MgNiAl4O8 (space group C2/m, no. 12); ML-r2SCAN+U; hole mass 7 m_0
Li2Cu(NO3)4 (space group P1); ML-r2SCAN; hole mass 18 m_0
Sn4GeTe5 (space group I4, no. 79); ML-r2SCAN; hole mass 0.12 m_0
AlRhO3 (space group R3m, no. 160); ML-r2SCAN; hole mass 3.0 m_0
Cs4Tl2Hg3F12 (space group P-1, no. 2); ML-r2SCAN; hole mass 1.8 m_0
Tl2NiAg2HgTe4 (space group P2_1, no. 4); ML-r2SCAN; hole mass 0.7 m_0
KInSe2 (space group C2/c); ML-r2SCAN+rVV10; hole mass 1.4 m_0
BaLi2TiSe3Te (space group P1, no. 1); ML-r2SCAN+rVV10; hole mass 0.9 m_0